Surrogate-model predictions

estimated r²SCAN+rVV10 run on trigonal SiO2 (01-11) covered by orthorhombic InPO4 (001) finished: work of separation = 1.4 J/m²
estimated r²SCAN+rVV10 run on P-3m1 HfTe2(0001) on Fm-3m Co(110) finished: work of separation = 1.3 J/m²
estimated r²SCAN+rVV10 run on rhombohedral B13C2 (0001) covered by hexagonal MoC (10-10) finished: work of separation = 4.6 J/m²
estimated r²SCAN+rVV10 run on rhombohedral GaGeTe (0001) covered by orthorhombic GdAlO3 (110) finished: work of separation = 0.3 J/m²
estimated r²SCAN+rVV10 run on tetragonal Nb5Se4 (100) covered by hexagonal Sc5Ge3 (10-10) finished: work of separation = 1.3 J/m²
estimated r²SCAN+rVV10 run on Im-3m Cs(100) on I4/mmm TiH2(112) finished: work of separation = 0.6 J/m²
estimated r²SCAN+rVV10 run on trigonal HfTe2 (0001) covered by tetragonal W5Si3 (100) finished: work of separation = 1.1 J/m²
estimated r²SCAN+rVV10 run on cubic YB6 (110) covered by cubic LaNi2 (110) finished: work of separation = 3.6 J/m²